Compound, Symmetry, Case, Theory, Result
Ca₂Mn(BO₃)₂, P1̄, -, ML-r2SCAN+U, valence-band hole effective mass 8.7 mₑ
Ba₃Sb₁₄, P2₁/c, -, ML-r²SCAN, valence-band hole effective mass 1.07 mₑ
CsYSn₄S₁₀, P1̄, -, ML-r2SCAN+rVV10, valence-band hole effective mass 1.92 mₑ
Ba₃CeZrTiN₆, C2/m, -, ML-r²SCAN, valence-band hole effective mass 1.05 mₑ
C22H18Cl2As2Po, P-1, -, ML-r2SCAN+rVV10, valence-band hole effective mass 8.1 mₑ
HgMo3Se6, P-6m2, -, ML-r2SCAN+rVV10, valence-band hole effective mass 1.15 mₑ
CsLiTiF₆, Pbcn, -, ML-r²SCAN, valence-band hole effective mass 19.6 mₑ
Li₂TiN₂, Ibca, -, ML-r²SCAN, valence-band hole effective mass 1.11 mₑ
Li4ThSe4, C2/m, -, ML-r²SCAN, valence-band hole effective mass 1.29 mₑ
Tl₂Ti₂O₅, Pbam, -, ML-r²SCAN, valence-band hole effective mass 1.07 mₑ
SrAl₂SiTe₆, P2₁2₁2, -, ML-r2SCAN+rVV10, valence-band hole effective mass 0.98 mₑ
AgMnH₂SI₃, Cc, carriers: holes, "ML-HSE06 with spin-orbit coupling where it matters, averaged at 300 K, over all directions", average hole effective mass (HSE06) 1.24 mₑ